None of the values below was calculated or measured; each is a machine-learned estimate of what the named method would yield. Some random noise has been added.

System: Cu(111) on Ru-terminated RuSi(111) with 3.9e14 atoms/cm² of magnesium between them (remark: this method has passed no lab check, and failed one on pairs that react); functional: estimated r2SCAN+rVV10; relaxed separation work: 3.0 J m⁻².
Applied to an Ag dopant on a Ga site complexed with a Ba dopant on a Ga site in GaN, estimated hybrid DFT (HSE06) gives the pair binding energy (> 0 is attractive) for neutral pair from neutral constituents as about 0.90 eV.
Note that the estimated DFT (r2SCAN) dopant segregation energy for the Ti5Si3/SiGe(100) interface with hydrogen at an interstitial site (remark: an idealized interface) is -1.3 eV.
When Na on Si's site next to interstitial Nb in zinc-blende SiGe (F-43m, an ordered alloy) is treated with estimated hybrid DFT (HSE06), the E_bind (isolated defects minus complex) for neutral pair from neutral constituents is 2.6 eV.
For reference, the estimated r2SCAN+rVV10 work of separation (relaxed, with the impurity staying on whichever surface gives the lower energy) for a film of Ag(111) on Ni2B(112) with chlorine at 0.89 monolayer coverage at the interface (remark: this method has passed no lab check, and failed one on pairs that react) is 2.04 J m⁻².
Method: estimated hybrid DFT (HSE06); property: pair binding energy (neutral pair from neutral constituents, isolated defects minus complex); structure: the As–Cr complex (As_{Ge}–Cr_{Si}) in zinc-blende Si0.5Ge0.5 (ordered alloy phase); value: about 1.8 eV.
In the case of the InB3V complex in diamond cubic elemental silicon (Fd$\bar{3}$m, cubic), the total neutral-cluster binding energy from estimated hybrid DFT (HSE06) is 3.2 eV.
Note that the estimated r2SCAN+rVV10 relaxed separation energy per unit area for the Cr(110)-on-Ta-terminated tungsten carbide-type TaN(0001) interface carrying boron at an areal density of 13.5 nm^-2 (remark: this method has passed no lab check, and failed one on pairs that react) is 4.96 J m⁻².
